# A fitted model's guesses

With ML-r2SCAN meta-GGA, we obtain for IrPd₃Ge₂ (#72) a bulk modulus of elasticity of 169 GPa. Calculations on Ba₅Pt₂Ca (#140) with ML-r2SCAN meta-GGA yield a bulk modulus of elasticity of 18 GPa.